Estimated by a model fitted to DFT

Within surrogate HSE06, the P_Si-Te_C pair in 4H-SiC (P63mc) (remark: shallow levels aren't counted) is found to have a CBM-referenced depth of ε(+1/0) of 0.04 eV.

Within surrogate HSE06, indium replacing a zirconium atom next to oxygen replacing a zirconium atom in Hf0.5Zr0.5O2 in hafnia's polar orthorhombic form, with Hf and Zr in alternate (001) planes (remark: shallow levels aren't counted) is found to have a -4/-5 transition level relative to the CBM (downward) of 1.26 eV.

A Si-for-As substitution neighboring the vanadium interstitial in zinc-blende GaAs (F-43m, no. 216) was studied in estimated HSE06 (remark: shallow levels aren't counted), where its (+/0) CTL below the CBM equals 0.6 eV.

Within ML-HSE06, a copper atom at an interstitial site paired with an extra, interstitial nickel atom in cubic BN (remark: shallow levels aren't counted) is found to have a depth of the 0/-1 level below the CBM of 1.28 eV.

Substitutional C on the Ca sublattice next to a vacancy on the F site in fluorite CaF2 was studied in ML-predicted HSE06 (remark: shallow levels aren't counted), where its -2/-3 transition level relative to the CBM (downward) equals 1.8 eV.

One Pt atom in place of a host Ge atom immediately neighbouring Te occupying one Ge site in alpha-Ge was studied in ML-predicted HSE06 (remark: shallow levels aren't counted), where its transition level below conduction band (+1/0) equals 0.54 eV.

Sn on Si's site next to a vacancy of N in beta-Si3N4 was studied in ML-predicted HSE06 (remark: shallow levels aren't counted), where its distance of the +3/+1 level below the conduction band equals 5.64 eV.

The nearest-neighbour pair of Ti on the Al sublattice and W occupying one Al site in wurtzite AlN was studied in estimated HSE06 (remark: shallow levels aren't counted), where its distance of the 0/-1 level below the conduction band equals 0.92 eV.

Within estimated HSE06, interstitial Mn with Zn at a site normally held by Ce as its nearest neighbour in ceria (CeO2) (remark: shallow levels aren't counted) is found to have a E_C − ε(+3/+2) of 2.42 eV.

Within ML-estimated HSE06, the nearest-neighbour pair of C on the Sb sublattice and a single Sb interstitial in zinc-blende GaSb (remark: shallow levels aren't counted) is found to have a E_C − ε(-1/-2) of 0.01 eV.

Ga substituting for Si adjacent to a single N atom replacing O in HfSiO4 (I41/amd) was studied in surrogate HSE06 (remark: shallow levels aren't counted), where its charge transition level (+4/+3) below the conduction band minimum equals 5.85 eV.

Within ML-predicted HSE06, the Sr_Si-Zr_Si pair in Si2N2O (Cmc21) (remark: shallow levels aren't counted) is found to have a 0/-1 level below the conduction band minimum of 4.46 eV.

A nearest-neighbor pair of Ni in place of one Zr atom and Cl at an O site in monoclinic ZrO2 was studied in ML-predicted HSE06 (remark: shallow levels aren't counted), where its energy of the +4/+3 transition below the conduction band bottom equals 5.1 eV.

Within estimated HSE06, a Ga atom occupying a Mg site next to Zn substituting for Mg in MgO (Fm-3m) (remark: shallow levels aren't counted) is found to have a E_C − ε(+1/-1) of 0.91 eV.

Within ML-predicted HSE06, a complex of indium in place of one zirconium atom and substitutional magnesium on the zirconium sublattice in zircon, ZrSiO4 (remark: shallow levels aren't counted) is found to have a transition level below conduction band (-1/-2) of 5.05 eV.

Nb on the Hf site beside As substituting for Hf in monoclinic HfO2 (P21/c) was studied in surrogate HSE06 (remark: shallow levels aren't counted), where its charge transition level (0/-1) below the conduction band minimum equals 1.66 eV.

Within ML-HSE06, Fe on the La site paired with a vacant Al site in rhombohedral perovskite LaAlO3 (remark: shallow levels aren't counted) is found to have a depth of the -3/-4 level below the CBM of 2.15 eV.

Within ML-predicted HSE06, the Zr_Ge-Na_i pair in alpha-quartz GeO2 (remark: shallow levels aren't counted) is found to have a CBM-referenced depth of ε(+1/-1) of 0.66 eV.

Within estimated HSE06, the Mg_C-Ti_C complex in diamond (remark: shallow levels aren't counted) is found to have a -1/-2 transition level relative to the CBM (downward) of 0.28 eV.

Within estimated HSE06, Te at a site normally held by Si next to interstitial Li in diamond cubic Si (remark: shallow levels aren't counted) is found to have a +3/+2 transition level relative to the CBM (downward) of 0.91 eV.

The Ge-on-Ga substitution with one Fe atom in an interstitial position as its nearest neighbour in wurtzite GaN (P63mc) was studied in ML-predicted HSE06 (remark: shallow levels aren't counted), where its E_C − ε(+2/+1) equals 1.09 eV.

Selenium on the oxygen site next to silicon at an oxygen site in cubic Sc2O3 (Ia-3) was studied in surrogate HSE06 (remark: shallow levels aren't counted), where its charge transition level (+8/+6) below the conduction band minimum equals 5.34 eV.

Within surrogate HSE06, a vacant P site beside C replacing an In atom in zinc-blende InP (remark: shallow levels aren't counted) is found to have a +1/0 level below the conduction band minimum of 0.44 eV.

A complex of barium on the copper site and fluorine at an oxygen site in cuprite Cu2O was studied in estimated HSE06 (remark: shallow levels aren't counted), where its CBM-referenced depth of ε(+1/0) equals 1.72 eV.

Al on the La sublattice paired with Cu on the La sublattice at nearest-neighbour distance in hexagonal La2O3 was studied in surrogate HSE06 (remark: shallow levels aren't counted), where its -1/-2 level below the conduction band minimum equals 3.41 eV.

Substitutional Mg on the Al sublattice beside C substituting for Al in θ-Al2O3 was studied in surrogate HSE06 (remark: shallow levels aren't counted), where its transition level below conduction band (-2/-3) equals 0.02 eV.

Li on the Zn sublattice as a nearest neighbour of Ca substituting for Zn in B4 ZnO was studied in estimated HSE06 (remark: shallow levels aren't counted), where its ε(0/-1) measured down from the conduction band edge equals 2.24 eV.

The S_O-N_i complex in β-Ga2O3 was studied in ML-estimated HSE06 (remark: shallow levels aren't counted), where its +1/0 level below the conduction band minimum equals 1.49 eV.

The nearest-neighbour pair of a single Ga vacancy and the Ga vacancy in zinc-blende GaP was studied in surrogate HSE06 (remark: shallow levels aren't counted), where its E_C − ε(-3/-4) equals 0.68 eV.

A complex of a boron atom occupying a zinc site and sulfur on the selenium site in zinc-blende ZnSe was studied in ML-predicted HSE06 (remark: shallow levels aren't counted), where its +1/-1 transition level relative to the CBM (downward) equals 0.07 eV.

The Mg_W-Ti_W pair in bulk 2H-WS2 was studied in ML-predicted HSE06 (remark: shallow levels aren't counted), where its energy of the 0/-1 transition below the conduction band bottom equals 1.45 eV.

Within estimated HSE06, the F_i defect paired with the Se_S substitutional defect at nearest-neighbour distance in zinc-blende ZnS (remark: shallow levels aren't counted) is found to have a +1/0 level below the conduction band minimum of 3.1 eV.